La14Hf6Zr6Al3BiTe4 in #189 by ML-r2SCAN → ρλ 39.5 ×10⁻¹⁶ Ω m²
intermetallic Hf10AlCu7Ir2 in #1 by ML-r2SCAN → ρλ 27.7 ×10⁻¹⁶ Ω m²
YMgPdGa in F-43m by ML-r2SCAN → ρλ 11.7 ×10⁻¹⁶ Ω m²
intermetallic Ta3TiPdAu in #123 by ML-r2SCAN → ρλ 10.6 ×10⁻¹⁶ Ω m²
intermetallic Ti5Zn2 in #15 by ML-r2SCAN → ρλ 39.3 ×10⁻¹⁶ Ω m²
Tc3Pt2In3 in P-62m by ML-r2SCAN → ρλ 17.1 ×10⁻¹⁶ Ω m²
Sc3Mg3IrCuAu in #174 by ML-r2SCAN → ρλ 14.9 ×10⁻¹⁶ Ω m²
cerium zirconium selenide Ce3Zr2Se8 in #12 by ML-r2SCAN → ρλ 87 ×10⁻¹⁶ Ω m²
Ir2RuZnN in P4/mmm by ML-r2SCAN → ρλ 8.8 ×10⁻¹⁶ Ω m²
MgRh2Si4 in I4/mmm by ML-r2SCAN → ρλ 16.7 ×10⁻¹⁶ Ω m²
intermetallic Ti4Al3Au in #123 by ML-r2SCAN → ρλ 15.5 ×10⁻¹⁶ Ω m²
intermetallic Sr3Au3Ga in #12 by ML-r2SCAN → ρλ 26.4 ×10⁻¹⁶ Ω m²